Surrogate-model predictions

orthorhombic N2 O1 Si2 (Cmc2_1), S atom occupying a N lattice site neighboring a S atom occupying a N lattice site (SN–SN) / surrogate DFT-HSE06 / pairing energy (> 0 is attractive) for Fermi energy at mid-gap: -0.63 eV
Te1 Zn1, Cl atom occupying a Te lattice site neighboring an interstitial H atom (Cl_Te–H_i) / ML-DFT-HSE06 / pairing energy (> 0 is attractive) for Fermi energy at the valence band edge: 0.21 eV
Si, interstitial Mn atom neighboring an interstitial Ni atom (Mn_i–Ni_i) / ML-estimated DFT-HSE06 / pairing energy (> 0 is attractive) for Mn_i^+1 + Ni_i^0 -> (Mn_i–Ni_i)^+1: 0.32 eV
CuAu-I ordered InGaAs2, Cu atom occupying an In lattice site neighboring an As-site vacancy (CuIn–VAs), alloy with ordered site occupancy / ML-predicted DFT-HSE06 / pairing energy (> 0 is attractive) for neutral defects: 1.39 eV
Ga1 N1, Hf atom occupying a Ga lattice site neighboring an Y atom occupying a Ga lattice site (HfGa–YGa) / ML-DFT-HSE06 / pairing energy (> 0 is attractive) for Hf_Ga^+1 + Y_Ga^0 -> (Hf_Ga–Y_Ga)^+1: 0.07 eV
monoclinic ZrO2 (P21/c), Ge on Zr's site next to In on Zr's site / ML-DFT-HSE06 / pairing energy (> 0 is attractive) for neutral defects: 0.47 eV
rutile SnO2 (P42/mnm), N on O's site next to N on O's site / ML-predicted DFT-HSE06 / pairing energy (> 0 is attractive) for neutral defects: 0.32 eV
cubic Y2O3 (Ia-3), Ta on Y's site next to interstitial H / estimated DFT-HSE06 / pairing energy (> 0 is attractive) for Fermi energy at mid-gap: -0.25 eV
Ga1 Sb1, Mg atom occupying a Ga lattice site neighboring a Si atom occupying a Sb lattice site (MgGa–SiSb) / estimated DFT-HSE06 / pairing energy (> 0 is attractive) for Fermi energy at the valence band edge: -0.04 eV
β-Si3N4 (P63/m), vacancy of N next to interstitial vanadium (V, which isn't a vacancy) / ML-estimated DFT-HSE06 / pairing energy (> 0 is attractive) for V_N^-1 + vanadium_i^+1 -> (V_N–vanadium_i)^0: 3.6 eV
tetragonal GeO2, Ge-on-O antisite defect neighboring a Na atom occupying a Ge lattice site (GeO–NaGe) / surrogate DFT-HSE06 / pairing energy (> 0 is attractive) for Ge_O^+6 + Na_Ge^-1 -> (Ge_O–Na_Ge)^+5: 7.09 eV
hexagonal La2O3 (P-3m1), P on La's site next to Si on La's site / estimated DFT-HSE06 / pairing energy (> 0 is attractive) for P_La^-2 + Si_La^-1 -> (P_La–Si_La)^-3: 1.01 eV
Ga1 P1, Hf atom occupying a Ga lattice site neighboring a Ni atom occupying a Ga lattice site (HfGa–NiGa) / estimated DFT-HSE06 / pairing energy (> 0 is attractive) for Hf_Ga^+1 + Ni_Ga^0 -> (Hf_Ga–Ni_Ga)^+1: 0.03 eV
c-BN, Fe atom occupying a B lattice site neighboring a Zr atom occupying a B lattice site (FeB–ZrB) / ML-predicted DFT-HSE06 / pairing energy (> 0 is attractive) for neutral defects: 2.23 eV
cubic Ca1 F2 (Fm-3m), Hf atom occupying a Ca lattice site neighboring a Hf atom occupying a Ca lattice site (HfCa–HfCa) / ML-DFT-HSE06 / pairing energy (> 0 is attractive) for Hf_Ca^0 + Hf_Ca^0 -> (Hf_Ca–Hf_Ca)^0: 0.63 eV
3C-SiC, P atom occupying a Si lattice site neighboring a Sc atom occupying a C lattice site (PSi–ScC) / ML-DFT-HSE06 / pairing energy (> 0 is attractive) for P_Si^+1 + Sc_C^0 -> (P_Si–Sc_C)^+1: 1.12 eV